Estimates, from a fitted model

Columns: ML-estimated bandgap [electron-volts]; ML-estimated static dielectric constant; ML-estimated room-temperature thermal conductivity [W/(m K)]
Sr2Ni0.1Zn0.9TeO6 4.09 14.8 2.37
rhodium bromide 1.50 6.4 1.96
LiAgCO3 3.89 10.9 1.20
BaZnSnSe4 2.28 9.9 0.85
SrBi6Te10 0.26 95 0.97
Ca0.19Zn0.81O 3.51 9.3 6.6
As0.05N0.95 5.83 3.31 1.63
SnPtP 0.62 27.7 8.1
triclinic H5C4I0.15Br0.85N2O (P-1, No. 2) 3.76 3.73 1.66
Ca4HoY3O10 5.64 18.1 1.83
BaLi2SiSe4 3.21 9.8 1.44
MnPb2Br8 2.44 11.4 0.383
Pr0.99Nd0.01CuSe2 1.64 18.5 1.09
Rb1.9Cs0.1TeCl6 2.52 8.2 0.57
SI4 1.62 7.4 0.85
Sr1.2Ca0.8FeClO3 2.16 14.2 3.82
Rb3NaPb3Se8 1.35 16.1 0.463
NaMg2GeAs3 1.39 15.2 1.98
ordered NaSe0.5S1.5 2.29 8.6 1.00
Sr9Ca3Al2Sb3N7 1.19 17.4 1.38
BaGa2SiSe6 2.82 12.5 0.65
Ba3Ho2(PSe4)4 2.17 11.5 0.73
SrTi4(PO4)6 3.49 14.8 3.00
Rb0.3Na1.7TeMoO6 3.72 9.2 1.26
Tb4Tm2InAsS12 1.95 18.2 0.76
orthorhombic Nd2S2.85Se0.15 (Pnma, No. 62) 2.64 19.3 1.43
Cs3Bi1.9Sb0.1Cl9 3.08 11.1 0.298
B0.99Al0.01As 1.80 9.5 702
NaMgN 2.19 11.4 6.6
CsIn0.6W1.4O6 4.34 8.2 1.76
Zn2FeAgO4 2.04 11.2 3.66
AgHg2InSe4 0.43 17.5 0.87